ML estimates for possibly hypothetical materials:

We ran ML-DFT-r2SCAN on Sc2MgGe2 [P4/mbm] and found that its electron-phonon resistivity at 300 K is 31.2 μΩ cm.